Rough figures, taken from calculations and perturbed at random

{"compound": "zinc-blende gallium arsenide", "system": "(Ga_As–Li_i) defect complex", "method": "approximate HSE06 hybrid DFT", "binding energy (positive if they attract) (Ga_As(-2) + Li_i(+1) → Ga_As–Li_i(-1)) [eV]": 0.57}
{"compound": "bixbyite scandium oxide", "system": "(Si_Sc–Vac_O) defect complex", "method": "approximate HSE06 hybrid DFT", "binding energy (positive if they attract) (Si_Sc(+1) + v_O(0) → Si_Sc–v_O(+1)) [eV]": 0.33}
{"compound": "monoclinic zirconia", "space_group": "P21/c, monoclinic", "system": "(Ca_Zr–Nb_Zr) defect complex", "method": "approximate HSE06 hybrid DFT", "binding energy (positive if they attract) (Ca_Zr(-2) + Nb_Zr(0) → Ca_Zr–Nb_Zr(-2)) [eV]": -0.12}
{"compound": "4H-SiC", "space_group": "P63mc", "system": "Mg on Si's site next to Mg on Si's site", "method": "approximate HSE06 hybrid DFT", "remark": "Mg_Si–Mg_Si can rearrange into a lower defect", "binding energy (positive if they attract) (between neutral defects) [eV]": -0.08}
{"compound": "tetragonal tin monoxide", "system": "(Vac_O–H_i) defect complex", "method": "approximate HSE06 hybrid DFT", "remark": "the atom fills the vacancy", "binding energy (positive if they attract) (between neutral defects) [eV]": 1.73}
{"compound": "α-Al2O3", "space_group": "R-3c", "system": "Y on Al's site next to Zr on Al's site", "method": "approximate HSE06 hybrid DFT", "binding energy (positive if they attract) (Y_Al(0) + Zr_Al(+1) → Y_Al–Zr_Al(+1)) [eV]": 0.47}
{"compound": "α-quartz germanium dioxide", "system": "(Vac_O–Vac_O) defect complex", "method": "approximate HSE06 hybrid DFT", "binding energy (positive if they attract) (v_O(0) + v_O(0) + e⁻ → v_O–v_O(-1)) [eV]": 0.31}
{"compound": "monoclinic hafnium oxide", "system": "(La_Hf–S_O) defect complex", "method": "approximate HSE06 hybrid DFT", "remark": "La_Hf–S_O(+5) may not be converged; the host may rearrange around La_Hf–S_O(+5); the host may rearrange around S_O(+6); S_O(+6) may not be converged; a level of La_Hf–S_O may be missing", "binding energy (positive if they attract) (La_Hf(-1) + S_O(+6) → La_Hf–S_O(+5)) [eV]": 1.53}
{"compound": "wurtzite GaN", "space_group": "P63mc", "system": "In on Ga's site next to O on N's site", "method": "approximate HSE06 hybrid DFT", "binding energy (positive if they attract) (Fermi level at mid-gap) [eV]": -0.03}
{"compound": "zinc-blende indium phosphide", "system": "(S_P–Sn_In) defect complex", "method": "approximate HSE06 hybrid DFT", "binding energy (positive if they attract) (S_P(+1) + Sn_In(+1) → S_P–Sn_In(+2)) [eV]": -0.65}
{"compound": "cubic indium oxide", "system": "(Sn_In–Vac_O) defect complex", "method": "approximate HSE06 hybrid DFT", "binding energy (positive if they attract) (Sn_In(+1) + v_O(+2) → Sn_In–v_O(+3)) [eV]": -1.03}
{"compound": "2H-tungsten diselenide", "system": "(O_Se–P_Se) defect complex", "method": "approximate HSE06 hybrid DFT", "binding energy (positive if they attract) (Fermi level at the valence band's top) [eV]": 0.17}
{"compound": "HfZrO4", "space_group": "Pc", "system": "Sc on Hf's site next to Ti on Hf's site, an ordered alloy", "method": "approximate HSE06 hybrid DFT", "binding energy (positive if they attract) (between neutral defects) [eV]": 0.54}
{"compound": "periclase (magnesium oxide)", "system": "(Ti_Mg–Vac_O) defect complex", "method": "approximate HSE06 hybrid DFT", "binding energy (positive if they attract) (Fermi level at mid-gap) [eV]": -0.38}
{"compound": "h-boron nitride", "space_group": "P63/mmc, hexagonal", "system": "(Si_B–Si_B) defect complex", "method": "approximate HSE06 hybrid DFT", "remark": "Si_B–Si_B(-2) has rearranged away from the named sites", "binding energy (positive if they attract) (Si_B(-1) + Si_B(-1) → Si_B–Si_B(-2)) [eV]": 0.3}
{"compound": "rutile tin dioxide", "system": "(Ta_Sn–Zn_Sn) defect complex", "method": "approximate HSE06 hybrid DFT", "binding energy (positive if they attract) (Ta_Sn(+1) + Zn_Sn(-2) → Ta_Sn–Zn_Sn(-1)) [eV]": 1.39}
{"compound": "2H-MoS2", "space_group": "P63/mmc", "system": "Cl on S's site next to N on S's site", "method": "approximate HSE06 hybrid DFT", "binding energy (positive if they attract) (between neutral defects) [eV]": 0.91}
{"compound": "sinoite (disilicon dinitride oxide)", "system": "(B_Si–O_N) defect complex", "method": "approximate HSE06 hybrid DFT", "binding energy (positive if they attract) (B_Si(0) + O_N(+1) → B_Si–O_N(+1)) [eV]": 1.09}
{"compound": "silicon-I", "system": "(Vac_Si–Li_i) defect complex", "method": "approximate HSE06 hybrid DFT", "binding energy (positive if they attract) (v_Si(0) + Li_i(+1) → v_Si–Li_i(+1)) [eV]": 0.38}
{"compound": "c-boron arsenide", "system": "(Be_B–Si_As) defect complex", "method": "approximate HSE06 hybrid DFT", "binding energy (positive if they attract) (Be_B(-1) + Si_As(-1) + 2 h⁺ → Be_B–Si_As(0)) [eV]": 0.05}
{"compound": "IGZO", "space_group": "P2/m, monoclinic", "system": "(Hf_In–Vac_Ga) defect complex, ordered mixed crystal", "method": "approximate HSE06 hybrid DFT", "remark": "the host may rearrange around Hf_In–v_Ga(+1); Hf_In–v_Ga can rearrange into a lower defect; the host may rearrange around v_Ga(0); v_Ga can rearrange into a lower defect", "binding energy (positive if they attract) (Hf_In(+1) + v_Ga(0) → Hf_In–v_Ga(+1)) [eV]": -0.06}
{"compound": "β-gallium oxide", "space_group": "C2/m, monoclinic", "system": "(Cl_O–Mg_Ga) defect complex", "method": "approximate HSE06 hybrid DFT", "binding energy (positive if they attract) (Cl_O(+1) + Mg_Ga(-1) → Cl_O–Mg_Ga(0)) [eV]": 0.68}
{"compound": "cubic Y2O3", "space_group": "Ia-3", "system": "N on O's site next to interstitial H", "method": "approximate HSE06 hybrid DFT", "binding energy (positive if they attract) (N_O(-1) + H_i(+1) → N_O–H_i(0)) [eV]": 2.27}
{"compound": "rhombohedral perovskite lanthanum aluminate", "system": "(Mg_Al–Mg_Al) defect complex", "method": "approximate HSE06 hybrid DFT", "binding energy (positive if they attract) (Fermi level at the conduction band's bottom) [eV]": -0.45}